compound	method	interface energy E_int [J m⁻²]
Er3Si5/N-terminated diamond (001) contact	ML-r²SCAN	1.78
TiC/InGaP2 (110) contact	ML-r²SCAN	0.53
Zr2Si/AlGaAs2 (001) contact	ML-r²SCAN	0.25
NiZn/InAlAs2 (001) contact	ML-r²SCAN	0.90
Nb3Rh/SiGe (001) contact	ML-r²SCAN	0.17
CaPb3/InAlP2 (110) contact	ML-r²SCAN	0.12
ErAu2/Ga2AsSb (110) contact	ML-r²SCAN	0.41
Ni2B/InAlP2 (001) contact	ML-r²SCAN	1.04
CoSi2/H-terminated diamond (110) contact	ML-r²SCAN	1.08
Ir2Si/BAs (001) contact	ML-r²SCAN	0.98
TaGe2/Ga2AsSb (001) contact	ML-r²SCAN	1.14
ErSi/AlGaN2 (0001) contact	ML-r²SCAN	0.51
W on 4H-SiC(000-1)	ML-r²SCAN	2.49
Hf2Ga3/GaAs (001) contact	ML-r²SCAN	0.72
WB on CdSe(0001)	ML-r²SCAN	1.79
Y/H-terminated diamond (111) contact	ML-r²SCAN	-0.11